A fitted model's guesses (not first-principles results)

compound & space group & method & remark & highest Γ-point phonon frequency [cm-1] \\
\hline
CsAlSe3 & P21/c, no. 14 & ML-r²SCAN+rVV10 & without LO-TO splitting & 419 \\
Ba3Ac2MoO9 & C2/m, no. 12 & ML-r²SCAN+U & without LO-TO splitting & 760 \\
ordered Ba2.625Sr0.375LaCuAs4 & Pc, no. 7 & ML-r²SCANh & without LO-TO splitting & 237 \\
AsTaNbO6 & P42nm & ML-r2SCAN meta-GGA & without LO-TO splitting & 839 \\
YZrF7 & P21, no. 4 & ML-r2SCAN meta-GGA & without LO-TO splitting & 640 \\
ordered Ca5Mg0.5Zn0.5Se3O3 & P4/m, no. 83 & ML-r2SCAN meta-GGA & without LO-TO splitting & 513 \\
CaZnTi2O6 & C2/c, no. 15 & ML-r2SCAN meta-GGA & without LO-TO splitting & 826 \\
C20H14N4O4 & P-1, no. 2 & ML-r²SCAN+rVV10 & without LO-TO splitting & 3244 \\
SnGeO3 & R-3, no. 148 & ML-r2SCAN meta-GGA & without LO-TO splitting & 725 \\
CrTiTaO6 & I4 & ML-r²SCAN+U & without LO-TO splitting & 845 \\
lithium metatitanate & C2/c, no. 15 & ML-HSE06 hybrid DFT & without LO-TO splitting & 750 \\
EuIr2 & Fd-3m, no. 227 & ML-r2SCAN meta-GGA & without LO-TO splitting & 202 \\
AlCrV3Se8 & R3m, no. 160 & ML-r2SCAN meta-GGA & without LO-TO splitting & 358 \\
calcium tungstate & I41/a, no. 88 & ML-r²SCANh & without LO-TO splitting & 951 \\
CrSe & Pmm2 & ML-r2SCAN meta-GGA & without LO-TO splitting & 256 \\
ordered K0.5Rb3.5Fe2BrF7 & I4/mmm, no. 139 & ML-r²SCAN+U & without LO-TO splitting & 439 \\
LuGaO3 & Pnma, no. 62 & ML-r2SCAN meta-GGA & without LO-TO splitting & 675 \\
Ho2TeSO8F2 & P-1, no. 2 & ML-r2SCAN meta-GGA & without LO-TO splitting & 1170 \\
FeV2O4 & I41/a, no. 88 & ML-r²SCAN+U & without LO-TO splitting & 647 \\
AcSc15Te16 & P-6m2, no. 187 & ML-r²SCAN+rVV10 & without LO-TO splitting & 251 \\
Sr5Ca10Ge3P6 & P-1 & ML-r²SCAN+rVV10 & without LO-TO splitting & 302 \\
Ti2Ni4Bi3Sb2As2 & P-3m1 & ML-r2SCAN meta-GGA & without LO-TO splitting & 284 \\
BeZn3CdTe5 & P1 & ML-r2SCAN meta-GGA & without LO-TO splitting & 419 \\
La4RuSeS2 & P2/m, no. 10 & ML-r²SCAN+rVV10 & without LO-TO splitting & 236 \\